Machine-learning estimates, not calculations

TiS3(10-1)/rhombohedral Al2O3(0001) by ML-r²SCAN+rVV10 => work of separation (WoS) 0.53 J/m^2
Nb4AlC3(0001)/MoP(10-11) by ML-r²SCAN+rVV10 => work of separation (WoS) 4.4 J/m^2